Surrogate-model predictions

- P4/mmm TiAl(101) deposited on P6₃/mcm Ti₅Si₃(0001): ML-estimated r²SCAN+rVV10 separation work 3.54 J m-2
- P63/mmc Zn(0001) on P4/mmm CoPt(100): ML-estimated r²SCAN+rVV10 separation work 3.53 J m-2
- I4/mmm Rb₂CaH₄(001) deposited on Pca2₁ PtGeSe(100): ML-estimated r²SCAN+rVV10 separation work 0.69 J m-2
- P6₄22 TaSi₂(0001) deposited on P2₁/c As₂Se₃(010): ML-estimated r²SCAN+rVV10 (remark: this method failed a lab check: work of separation) separation work 0.96 J m-2
- P63/mmc Ti(10-11) on R-3m RbDyO2(10-14): ML-estimated r²SCAN+rVV10 (remark: this method failed a lab check: work of separation) separation work 1.9 J m-2
- P2₁3 CoSi(110) deposited on P-3m1 Ag₂F(10-10): ML-estimated r²SCAN+rVV10 separation work 1.91 J m-2
- Al₃Sc(111) coating on KMgF₃(110) (cubic perovskite type): ML-estimated r²SCAN+rVV10 (remark: this method failed a lab check: a work of adhesion's change between two substrates) ideal work of separation (W_sep) 0.54 J m-2
- Cmc2₁ WP₂(111) deposited on Pm-3m TiRu(111): ML-estimated r²SCAN+rVV10 separation work 4.05 J m-2
- P6/mmm TiB2(10-11) on P63/mmc WB2(0001): ML-estimated r²SCAN+rVV10 separation work 5.3 J m-2
- Cmcm TaB(010) deposited on Fm-3m InTe(111): ML-estimated r²SCAN+rVV10 separation work 2.98 J m-2
- Fm-3m TaC(100) deposited on R-3m PtCoO₂(11-20): ML-estimated r²SCAN+rVV10 separation work 2.21 J m-2
- Ba(110) coating on PtCoO₂(11−20) (delafossite type): ML-estimated r²SCAN+rVV10 (remark: this method has passed no lab check, and failed one on pairs that react) ideal work of separation (W_sep) 2.52 J m-2
- P63/mmc AuSn(10-11) on P-3m1 BaMg2Sb2(0001): ML-estimated r²SCAN+rVV10 (remark: this method failed a lab check: work of separation) separation work 1.17 J m-2
- P4/mbm YB₄(100) deposited on R-3m NaInSe₂(01-12): ML-estimated r²SCAN+rVV10 (remark: this method failed a lab check: work of separation) separation work 1.77 J m-2
- Fm-3m Au(100) deposited on F-43m GaSb(100): ML-estimated r²SCAN+rVV10 (remark: this method failed a lab check: work of separation) separation work 1.62 J m-2
- Fd-3m Ti2C(111) on P4/mbm Hf3Ge2(111): ML-estimated r²SCAN+rVV10 separation work 4.26 J m-2